A fitted model's guesses (not simulated directly).

monoclinic CuAuSe (space group C2/m, #12) by ML-r2SCAN+rVV10 => minimum plasma frequency 1.21 eV
cubic YAu (space group Pm3̄m, #221) by ML-r2SCAN meta-GGA => bulk modulus (K) 96 GPa